Approximate values from a learned model for materials that may not exist:

Compound & Symmetry & Method & Predicted Eg [eV] \\
\hline
Zr₁₀In₄BN₆ & R3̄m, #166 & ML-HSE06 & 0.00 \\
BaSrCa₅Bi₂SiO₆ & Cmcm, #63 & ML-HSE06 & 1.75 \\
SrPb2S3 & Immm & ML-HSE06 with spin-orbit coupling & 1.61 \\
C₁₁H₁₂LaN₂O₄ & P1̄, #2 & ML-HSE06 & 4.42 \\